Machine-learning estimates, not calculations

When a Fe atom at an interstitial site beside Sn in place of one Si atom in quartz (SiO2) in P3221 is calculated with estimated HSE06, the binding energy (positive if they attract) (Fermi level at the conduction band's bottom) is 0.97 eV.

We ran surrogate HSE06 on migration of interstitial Ba in SiC in F-43m (3C, charge +2) and found that its migration energy is 1.92 eV.

When a complex of N replacing an O atom and substitutional Sb on the Hf sublattice in hafnon (HfSiO4) is calculated with ML-estimated HSE06, the neutral complex dissociation energy is 3.38 eV.

When the F_i-Ga_i pair in hexagonal GaN is calculated with surrogate HSE06, the binding energy at E_F = mid-gap is 2.25 eV.

We ran estimated HSE06 on I substituting for O as a nearest neighbour of Te on the O sublattice in B1 MgO (remark: shallow levels aren't counted) and found that its energy of the +3/+2 transition above the valence band top is 1.14 eV.

When the Sn_Ga-Li_i pair in beta-Ga2O3 in C2/m is calculated with ML-estimated HSE06, the equilibrium binding energy at mid-gap is -0.39 eV.

When the Cl_O-V_Si pair in sinoite (Si2N2O) is calculated with ML-estimated HSE06 (remark: shallow levels aren't counted), the ε(-2/-3) above the valence band maximum is 4.3 eV.

When substitutional Ca on the Sn sublattice paired with P on the Sn site in rutile SnO2 is calculated with ML-estimated HSE06, the binding energy when E_F lies at the valence band's top is 0.79 eV.